ML estimates for materials that may not exist

ML-r2SCAN+rVV10 with HSE06 band edges gives an orthorhombic BaI2(001)/tetragonal Ag4SiO4(101) heterostructure a valence offset (film less substrate) of -0.5 eV.
ML-r2SCAN+rVV10 with HSE06 band edges predicts that a rhombohedral ScAlCO(01-12)/tetragonal AgGaS2(101) heterostructure has a valence offset (film less substrate) of 1.4 eV.